Surrogate-model predictions

| Crystal | Method | Work of separation [J/m²] |
|---|---|---|
| hexagonal La(0001) covered by hexagonal Hf5Ge3(10-10) | estimated r²SCAN+rVV10 | 2.6 |